Properties predicted by machine learning for materials that may not exist:

Q: What does ML-r²SCAN give for monoclinic ordered In1.75Ga0.25Sn (C2/m)?
A: The reflectivity for light of wavelength 633 nm is 82.4 %.